crystal	space group	system	theory	remark	result
Cd14HBi	#187	-	ML-r2SCAN	-	ε_2^inter(0.75 eV) 96
Pm-3m Sc3InN(100) on P6/mmm SrPd5(10-10)	-	-	ML-r2SCAN+rVV10	-	shortest distance across the interface 2.38 angstrom
W2SeS3	#156	300 K	ML-r2SCAN+rVV10	-	lattice thermal conductivity κ_l in the c direction 1.91 W m-1 K-1
C26H36Cd2Au2Sn6	P-1	-	ML-r2SCAN+rVV10	-	C11 32 GPa
CaTl2Po2	#166	-	ML-r2SCAN+rVV10	-	cohesion energy calculated with SO coupling 2.54 eV/atom
TiCo2Si2	#139	-	ML-r2SCAN	-	reflectivity at 450 nm 44.9 %
NdGaAlSi	#156	-	ML-r2SCAN	4f moments left out	net magnetic moment μ 0.000 μ_B/atom
Tl2InPaS4	P2/m	-	ML-r2SCAN	-	hole-polaron binding energy E_b 36 meV
CsLuP2O7	#14	-	ML-r2SCAN + spin-orbit coupling	-	VB spin-splitting coefficient α 0.0000 eV Å
Pb3IrTi2O9	Pmm2	-	ML-r2SCAN	-	thin-film piezo coefficient e31f (max.) 3.29 C m⁻²
ScInN2	#10	-	ML-r2SCAN	-	estimated lowest direct bandgap 1.52 eV
Sr6La2Al4O15	#5	interstitial hydrogen, under the most favorable growth conditions for the defect	ML-r2SCAN with HSE06 band edges	further charges may be stable	charge-state -1 formation energy (E_F at the VB maximum) 5.19 eV
Sc3Ni3Zn	#63	neutral vacancy on the nickel sublattice	ML-r2SCAN	-	change in net magnetic moment per vacancy 0.000 Bohr magnetons
SrPtTeO6	P312	-	ML-r2SCAN	-	E(VB) − E(VB−1) 0.099 eV
HgNpF6	Fm-3m	-	ML-r2SCAN+U	-	estimated lowest direct bandgap 2.31 eV
Ru6AgP4	#187	-	ML-r2SCAN	-	700–1350 nm absorption cross section per volume of a sphere in water in the small-particle limit 4.48 μm²/μm³